Estimates, from a fitted model

ML-estimated bulk modulus [GPa]
DyFeHg2Pt: 104
LiOs2O6 (Fd-3m): 164
FeIO: 35.0
Zn0.96Be0.04Te: 52
Sm4SiO8: 148
Cu3F15NiO9Sb5: 43.8
Sb5Cl9: 17.5
SrTiP6O12: 36.2
CsAlI4: 8.5
Fe2O6Ca3: 139
Ce2Zr2O7: 167
MgRh2: 158
O3V: 51
HgTe0.9S0.1 (F-43m): 46.2
Ba3La2B4S12: 38.5
YInS3: 59